compound & space group & method & remark & result \\
\hline
Ca$_2$AlSbO$_6$ & Pna2$_1$, No. 33 & ML-r2SCAN & - & formation enthalpy -2.79 eV/atom \\
V$_2$Ti$_2$C$_3$ (10-17) & R-3m, No. 166 & ML-PBEsol & - & work function 4.33 eV \\
ScNi2Ga on 3C-SiC(110) & - & ML-r2SCAN & - & interface energy per unit area 1.58 J/m2 \\
film of orthorhombic Bi$_2$TeO$_6$(010) on cuprite Cu$_2$O(110) & - & ML-r²SCAN+rVV10 & this method failed a lab check & work of separation (WoS) 1.43 J/m2 \\
Ca$_3$Zn$_3$Ge$_2$O$_{10}$ & Pmc2$_1$, No. 26 & ML-r2SCAN & - & electronic contribution to the dielectric constant 3.39 \\
Pd12In3Sn & P4/mmm & ML-r2SCAN & - & plasma frequency 4.17 eV \\
tetragonal Sr$_2$ZnN$_2$(001)/hexagonal MoSe$_2$(0001), fit 2 & - & ML-r²SCAN+rVV10 with HSE06 band edges & - & valence band offset E$_v$(Sr$_2$ZnN$_2$) − E$_v$(MoSe$_2$) 0.68 eV \\
La$_3$Rh$_2$Pt$_7$ & R-3m, No. 166 & ML-r2SCAN & - & plasma frequency 2.87 eV \\